Approximate values: calculated results with some random noise added.

The entry for Sn in place of Al, Ga or In at the interface of In0.5Al0.5As on In0.5Ga0.5As(001) (1.44×10¹⁴ per cm²) records the approximate r2SCAN relative energy when substituting for In in the 8th In₀.₅Ga₀.₅As atomic layer (main interface site = 0) as 0.0 eV.
The energy of segregation to the interface from within Si₀.₅Ge₀.₅ that approximate r2SCAN assigns to Zn_Ge or Zn_Si at the Si₀.₅Ge₀.₅/Si(111) interface (at a coverage of 0.65 × 10¹⁴ atoms cm⁻²) (remark: the alloy is an ordered stand-in) is about 0.00 eV.
The approximate r2SCAN+rVV10 with HSE06 band edges value of the CBM of ZnPS₃ relative to phosphorene for the 2D heterostructure ZnPS₃/phosphorene is 0.4 eV.
The predicted CBM of WSeTe relative to phosphorene for the 2D heterostructure WSeTe/phosphorene, using approximate r2SCAN+rVV10 with HSE06 band edges, is about 0.42 eV.
The entry for tetragonal InGaSb₂(100) [zincblende (110)] covered by orthorhombic HfGeTe₄(010) records the approximate r2SCAN+rVV10 with HSE06 band edges VBM of HfGeTe₄ relative to InGaSb₂ as about 0.1 eV.
System: diffusion of the Cl_O-Va_O complex in yttrium oxide (Y₂O₃) (#206, bixbyite, +3 charge state); functional: approximate HSE06; 3D migration barrier: about 2.32 eV.
The approximate HSE06 transition level (2+/0) above E_v for O on P's site next to Si on In's site in zinc-blende InP (F-43m) is 0.5 eV.
Note on a Mg-for-Al substitution complexed with a Mg-for-Al substitution in rhombohedral lanthanum aluminate (remark: the host may rearrange around Mg_Al–Mg_Al(0)): binding energy of the complex (neutral pair from neutral constituents, energy released on pairing) with approximate HSE06 is 0.67 eV.
We report the approximate r2SCAN Gibbs free energy of grain boundary segregation for Ti-doped Ni at 900 K as about -0.34 eV.
